According to ML-r2SCAN, SeInGe in P63/mmc has an enthalpy of formation of -0.40 eV atom⁻¹.
At the ML-DD-r2SCANH level, RaCdDy4O8 in Pmc21 (remark: 4f levels left out) shows a predicted band gap of 5.09 eV.
At the ML-HSE06 + SOC level, the interface of Ge0.96875Sn0.03125 with Si0.78125Ge0.1875Sn0.03125, strained to Si0.5Ge0.5 (001) (remark: this method failed a lab check) shows a CBO (second layer relative to the first layer) of -0.42 eV.
According to ML-r2SCAN, the Tl impurity in Ir at T = 450 K has a ΔG_seg at grain boundaries of -1.17 eV.
At the ML-r2SCAN+rVV10 level, a Li2SnSeTe2(100) slab in Cmc21 shows an ionization potential of 5.60 eV.
At the ML-r2SCAN level, a-SiO2/a-HfO2 (oxide layer: 75% Tb + 25% Nd) (remark: a learned potential made the glass; this method failed a lab check; the HfO2 is largely crystalline) shows a Vth shift of -0.461 V.
According to ML-r2SCAN, Al7Ir in P-6m2 has an enthalpy of formation of -0.24 eV atom⁻¹.
At the ML-r2SCAN level, an OsPtBeSi(011) slab in P21 shows a ΔE_CO* (r2SCAN) of -2.43 eV.
According to ML-r2SCAN, Tb3Be3Ga2AuO12 in C222 has a static dielectric constant of 13.2.
According to ML-r2SCAN+rVV10, amorphous (ZrO2)0.964(Sc2O3)0.036 (remark: a learned potential made the glass) has a ΔEf of -3.68 eV atom⁻¹.
At the ML-r2SCAN with HSE06 band edges level, N at the O position in Na14Cd2O9 in P-3 (remark: further charges may be stable) shows an E(0/+) - E_VBM of 0.93 eV.
At the ML-HSE06 level, Al at the Mg position in MgHg2S3 in Imm2 (remark: further charges may be stable) shows an E(0/+) - E_VBM of 1.54 eV.